At the ML-DFT-r2SCAN level, Y5Mg4Pt2 in Pbam shows a bare plasma frequency ω_pl of 2.45 eV.

According to ML-DFT-r2SCAN, GdScNiRh in No. 216 has a bare plasma frequency ω_pl of 5.18 eV.

According to ML-DFT-r2SCAN, Sc10C3O8 in No. 2 has a bare plasma frequency ω_pl of 3.87 eV.

According to ML-DFT-r2SCAN, Y6ScCu3Se11 in No. 44 has a bare plasma frequency ω_pl of 2.21 eV.

According to ML-DFT-r2SCAN, Mg2Au3Co in No. 65 has a bare plasma frequency ω_pl of 4.78 eV.

According to ML-DFT-r2SCAN, InSiZn2 in Amm2 has a bare plasma frequency ω_pl of 7.10 eV.

According to ML-DFT-r2SCAN, Sr3YTi2O9 in P-3m1 has a bare plasma frequency ω_pl of 1.39 eV.

According to ML-DFT-r2SCAN, Lu5GeS5 in No. 12 has a bare plasma frequency ω_pl of 3.15 eV.

At the ML-r2SCAN, from the Fermi surface level, Ti9Mo4C6S10 in I4 shows an average plasma frequency of 2.37 eV.

At the ML-DFT-r2SCAN level, Sc2PtZn3Ga4 in No. 115 shows a bare plasma frequency ω_pl of 4.89 eV.

At the ML-DFT-r2SCAN level, AgGaSn3 in No. 69 shows a bare plasma frequency ω_pl of 7.00 eV.

According to ML-DFT-r2SCAN, Pt3CuMg2 in No. 123 has a bare plasma frequency ω_pl of 6.56 eV.

According to ML-DFT-r2SCAN, CsMgMnBi2 in No. 131 has a bare plasma frequency ω_pl of 2.14 eV.

According to ML-DFT-r2SCAN, ZrAu4Mg2 in No. 166 has a bare plasma frequency ω_pl of 4.73 eV.

According to ML-r2SCAN, from the Fermi surface, LaTbAu in No. 62 has an average plasma frequency of 2.36 eV.

According to ML-DFT-r2SCAN, YGaGe in No. 194 has an intraband plasma energy at the r2SCAN level of 2.89 eV.

According to ML-r2SCAN+rVV10, Mn9AlHgSb3Te13 in No. 10 has a bare plasma frequency ω_pl of 1.16 eV.

At the ML-DFT-r2SCAN level, BaPd5Ge2 in No. 71 shows a bare plasma frequency ω_pl of 3.71 eV.

At the ML-DFT-r2SCAN level, BaTa2Nb2S6 in No. 123 shows a bare plasma frequency ω_pl of 2.67 eV.

According to ML-r2SCAN+rVV10, La6Sb3As2S in No. 12 has a bare plasma frequency ω_pl of 2.68 eV.

According to ML-DFT-r2SCAN, Sc2Pt2Zn3 in No. 12 has a bare plasma frequency ω_pl of 4.27 eV.

At the ML-DFT-r2SCAN level, Ti4CuZnC2 in No. 187 shows a bare plasma frequency ω_pl of 3.28 eV.

According to ML-DFT-r2SCAN, CoNiRh in No. 44 has a bare plasma frequency ω_pl of 5.96 eV.

At the ML-DFT-r2SCAN level, SrMn4Ga2Ni7Pt2 in No. 71 shows a bare plasma frequency ω_pl of 3.29 eV.

At the ML-DFT-r2SCAN level, Sr2Rh4ZnBi3 in P-4m2 shows a bare plasma frequency ω_pl of 3.33 eV.

According to ML-r2SCAN+rVV10, from the Fermi surface, Sc2ZrSe3 in No. 164 has an average plasma frequency of 4.79 eV.

At the ML-DFT-r2SCAN level, CoCu5Ga2 in No. 55 shows a bare plasma frequency ω_pl of 4.46 eV.

According to ML-DFT-r2SCAN, Sr2In3Ge2 in No. 12 has a bare plasma frequency ω_pl of 4.11 eV.

At the ML-DFT-r2SCAN level, TiTaMoRh in No. 216 shows a bare plasma frequency ω_pl of 3.31 eV.

According to ML-DFT-r2SCAN, Ba3Ag8Ga3 in No. 12 has a bare plasma frequency ω_pl of 3.18 eV.

According to ML-DFT-r2SCAN, ZrCoRhGa in No. 216 has a bare plasma frequency ω_pl of 3.30 eV.

According to ML-DFT-r2SCAN, ScZr5C5 in No. 12 has a bare plasma frequency ω_pl of 3.05 eV.